# Learned estimates of DFT results (not calculations)

HoAgTeS (space group P3m1) by ML-DD-r2SCANH with spin-orbit coupling (remark: 4f levels left out) => predicted E_gap 2.20 eV
Rb2ZnS3 (space group Cc) by ML-DFT-HSE06 => predicted E_gap 3.15 eV
Ba3SrSb2O9 (space group P63/mmc) by ML-DD-r2SCANH with spin-orbit coupling => predicted E_gap 6.38 eV
orthorhombic PbPt(CN)4 (space group Immm) by ML-DFT-HSE06 => predicted E_gap 3.53 eV
orthorhombic ordered Sr0.5Ca1.5YCl7 (space group Pcca) by ML-GW (G0W0@r2SCAN) => predicted E_gap 7.83 eV
tetragonal Na4TaTl2VS8 (space group I-42m) by ML-DFT-HSE06 => predicted E_gap 2.57 eV
tetragonal HgIn4P5 (space group I-4) by ML-DFT-HSE06 => predicted E_gap 0.00 eV
rhombohedral Ti3SbP3 (space group R-3) by ML-DFT-HSE06 => predicted E_gap 0.00 eV
monoclinic ordered K1.5Li0.5Sm3AgSe6 (space group Pc) by ML-DFT-HSE06 (remark: 4f levels left out) => predicted E_gap 2.18 eV
tetragonal LiGaS2 (space group I-42d) by ML-DD-RSH-CAM => predicted E_gap 5.02 eV
Cu3Ni4HfMn16O48 (space group C2) by ML-DFT-HSE06 => predicted E_gap 1.82 eV
monoclinic LiPbVO4 (space group P2_1/m) by ML-DFT-HSE06 => predicted E_gap 4.34 eV
orthorhombic AgO2 (space group Immm) by ML-HSE06+D3 => predicted E_gap 0.17 eV
monoclinic Sb4As2Te3 (space group C2/m) by ML-DFT-HSE06 => predicted E_gap 0.00 eV
orthorhombic Sc2Si2O7 (space group Pnma) by ML-DFT-HSE06 => predicted E_gap 6.49 eV
trigonal Pb(SH)2 (space group P-3m1) by ML-DFT-HSE06 => predicted E_gap 2.19 eV
P2Te2Se (space group R-3m) by ML-GW (G0W0@r2SCAN) => predicted E_gap 0.65 eV
YZnPS (space group R-3m) by ML-DD-r2SCANH with spin-orbit coupling => predicted E_gap 1.78 eV
monoclinic RuV2S4 (space group C2/m) by ML-DFT-HSE06 => predicted E_gap 0.30 eV
trigonal C8H2I3NO4Bi (space group P3_1) by ML-DFT-HSE06 => predicted E_gap 2.76 eV
cubic TlGaSe2 (space group P2_13) by ML-DFT-HSE06 => predicted E_gap 2.21 eV
monoclinic Ca2MnSb2 (space group C2/m) by ML-DFT-HSE06 => predicted E_gap 0.84 eV
trigonal Zn3O2S (space group P3_1) by ML-DFT-HSE06 => predicted E_gap 2.40 eV
Ba3B2WO9 (space group P63/mmc) by ML-DFT-HSE06 => predicted E_gap 4.63 eV